Machine-learning estimates, not calculations

hafnium zirconate (HfZrO₄) (Pc), Cᵢ-Mnᵢ pair, ordered arrangement of the alloy atoms; ML-predicted DFT-HSE06 (remark: shallow levels aren't counted); trap level Et − Ev (+7/+6) 1.84 eV
4H-carborundum, Sc(Si)-Crᵢ pair; surrogate DFT-HSE06 (remark: shallow levels aren't counted); trap level Et − Ev (0/−1) 2.93 eV
rutile germanium(IV) oxide (P4₂/mnm), Al(Ge)-Ca(Ge) pair; ML-DFT-HSE06; complex binding energy (Al(Ge)⁻¹ + Ca(Ge)⁻² → (Al(Ge)-Ca(Ge))⁻³, positive if bound) -0.84 eV
rutile SnO2 (P42/mnm), In on Sn's site next to Mg on Sn's site; estimated DFT-HSE06 (remark: shallow levels aren't counted); trap level Et − Ev (−1/−2) 1.52 eV
2H-WS2 (P63/mmc), N on S's site next to interstitial Be; ML-predicted DFT-HSE06; complex binding energy (N(S)⁻¹ + Beᵢ⁺² → (N(S)-Beᵢ)⁺¹, positive if bound) 2.4 eV
sinoite (disilicon dinitride oxide), Al(Si)-Lu(Si) pair; estimated DFT-HSE06; complex binding energy (EF at midgap, positive if bound) -0.78 eV
c-diindium trioxide, P(In)-Si(O) pair; ML-predicted DFT-HSE06 (remark: shallow levels aren't counted); trap level Et − Ev (+2/+1) 2.04 eV
beta-gallium sesquioxide, F(O)-Mnᵢ pair; ML-estimated DFT-HSE06; complex binding energy (F(O)⁺¹ + Mnᵢ⁺³ → (F(O)-Mnᵢ)⁺⁴, positive if bound) -1.16 eV
wurtzite aluminium nitride, Cd(Al)-La(Al) pair; ML-DFT-HSE06; complex binding energy (EF at the VBM, positive if bound) 0.05 eV
HfO2 (Pca21), N on O's site next to a vacancy of Hf; estimated DFT-HSE06; complex binding energy (N(O)⁻¹ + Va(Hf)⁻² → (N(O)-Va(Hf))⁻³, positive if bound) 1.45 eV
cubic zinc monoselenide, Sn(Zn)-Va(Zn) pair; ML-predicted DFT-HSE06 (remark: shallow levels aren't counted); trap level Et − Ev (+1/0) 0.12 eV
carbon (C) (Fd-3m), As(C)-Crᵢ pair; ML-DFT-HSE06; complex binding energy (neutral pair from neutral constituents, positive if bound) 3.1 eV